Neither calculated nor measured, every value below is a machine-learned model's estimate of what the named method would find. Some random noise has been added.

The ML-estimated HSE06 value of the pair binding energy for interstitial Au immediately neighbouring the Fe-on-Si substitution in SiGe, ordered as zinc blende (the real alloy is random) (remark: all defects neutral) is 2.2 eV.
Property: binding energy (neutral pair relative to its separate neutral parts, positive if bound); system: the 1NN complex of an interstitial O atom with Ag on the Zn sublattice in ZnSe (F-43m); ML-estimated HSE06 value: about 0.7 eV.
The ML-estimated HSE06 number for the attachment energy (one extra neutral interstitial joining a neutral cluster, positive if bound) of Ge containing an extra Ag atom between lattice sites attached to the vacancy-centred Sb2V cluster is 2.7 eV.
The neutral-pair binding energy (positive when the pair is more stable than its separate neutral parts) obtained with ML-estimated HSE06 for a complex of a single Ni atom replacing W and N on the Se sublattice at nearest-neighbour separation in monolayer WSe2 is 0.97 eV.
ML-estimated r2SCAN+rVV10 predicts the impurity-modified work of separation for Os(0001) on Nb2O5(111) (B-type pentoxide structure) with P at a dose of 7.9e14 cm^-2 where the two meet (remark: this method failed a lab check: a work of adhesion's change between two substrates) to be 0.52 J/m2.
The relaxed separation work (lower of the values for leaving the impurity on the film or on the substrate) that ML-estimated r2SCAN assigns to a film of Al(001) on C49-type TiSi2(001) with 5.3 atoms/nm² of H at the interface (remark: not checked against measurements) is 1.8 J/m².
Entry for O at an interstitial site directly beside Zn substituting for Si in 4H-SiC: ML-estimated HSE06 neutral-pair binding energy = 1.67 eV.
Modelling SiC (P63mc) containing Mo occupying one Si site and the Ag-on-Si substitution as nearest neighbours with ML-estimated HSE06, one finds that the defect binding energy (pair and separate parts all uncharged, positive means bound) is 1.2 eV.
At the ML-estimated HSE06 level, the neutral binding energy (referenced to the two isolated neutral defects, positive if pairing is favoured) for silicon containing a substitutional Cd atom and Na on a host lattice site as nearest neighbours is about 1.5 eV.
If you need the defect-defect binding energy for a single Bi atom replacing O paired with a single Cl atom replacing O at nearest-neighbour distance in rock-salt MgO (remark: all defects neutral), ML-estimated HSE06 gives 4.1 eV.
ML-estimated HSE06 complex binding energy (sum of the two neutral formation energies minus that of the neutral pair) for a pair of adjacent defects in AlN comprising P occupying one N site and substitutional Mo on the Al site: 1.0 eV.
For the nearest-neighbour pair of substitutional S on the Ge site and an extra Zr atom between lattice sites in Ge, the ML-estimated HSE06 neutral binding energy (referenced to the two isolated neutral defects, positive if pairing is favoured) is 2.1 eV.
The ML-estimated HSE06 prediction for the pair stabilization energy (energy saved by combining two neutral defects into a neutral complex) of substitutional Bi and the H interstitial in adjacent positions in the Si (Fd-3m) lattice is about 0.6 eV.
Our ML-estimated HSE06 estimate of the pairing energy (isolated neutral defects minus neutral pair, positive if bound) for an extra Cr atom between lattice sites with the Ru_i defect as its nearest neighbour in θ-Al2O3 is 2.7 eV.
Result for an interstitial Hf atom located at the SiGe(001)/amorphous Ti0.8B0.2O1.63N0.18 boundary (remark: an idealized interface; a learned potential made the glass), ML-estimated r2SCAN level, segregation energy: -3.7 eV.
